Neural-network predictions for known or invented materials (not simulated directly)

| Crystal | Symmetry | Method | Mean linear thermal expansion at 300 K by r2SCAN [10⁻⁶/K] |
|---|---|---|---|
| hexagonal Rb6B2Te2S7 | #169 | ML-r2SCAN+rVV10, quasi-harmonic to first order | 26.3 |